Surrogate-model predictions

Sn(100) on calcite-type MgCO<sub>3</sub>(10−14) by ML-r²SCAN+rVV10 (remark: this method failed a lab check: a work of adhesion's change between two substrates) -> work of separation 0.33 J/m²
Pm-3m LaSn3(111) on P63/mmc GaSe(0001) by ML-r²SCAN+rVV10 (remark: this method failed a lab check: work of separation) -> work of separation 0.44 J/m²
Pm-3m SrHg(111)/Fm-3m Na<sub>2</sub>Se(111) by ML-r²SCAN+rVV10 (remark: this method failed a lab check: work of separation) -> work of separation 0.45 J/m²
Pm-3m SrZrO3(110) on F-43m BAs(110) by ML-r²SCAN+rVV10 -> work of separation 1.37 J/m²
Fdd2 Y<sub>3</sub>Ge<sub>5</sub>(001)/P-6m2 WC(10-10) by ML-r²SCAN+rVV10 -> work of separation 2.85 J/m²
Im-3m Cs(111)/Fm-3m Au(111) by ML-r²SCAN+rVV10 -> work of separation 1.19 J/m²
Pm-3m AuZn(111) on P-3m1 AgScSe2(10-10) by ML-r²SCAN+rVV10 (remark: this method failed a lab check: work of separation) -> work of separation 1.13 J/m²
I4/mcm Ba<sub>3</sub>TiS<sub>5</sub>(001)/Fm-3m PbS(100) by ML-r²SCAN+rVV10 -> work of separation 0.64 J/m²
Fm-3m Rh(111) on F-43m ZnS(110) by ML-r²SCAN+rVV10 (remark: this method failed a lab check: work of separation) -> work of separation 1.8 J/m²
Pm-3m HoHg(100)/Fm-3m NiSi<sub>2</sub>(110) by ML-r²SCAN+rVV10 -> work of separation 3.1 J/m²
P6<sub>3</sub>/m Nb<sub>3</sub>Te<sub>4</sub>(10-10)/Pnma IrGe(011) by ML-r²SCAN+rVV10 -> work of separation 1.66 J/m²
F-43m BP(110)/Pnma YScO<sub>3</sub>(001) by ML-r²SCAN+rVV10 -> work of separation 2.14 J/m²